Estimated by a model fitted to DFT

Formula  Theory  Separation work [J/m2]
TiSi(110) (Pnma)/Y4C5(010) (Pbam) junction  estimated r2SCAN+rVV10  2.74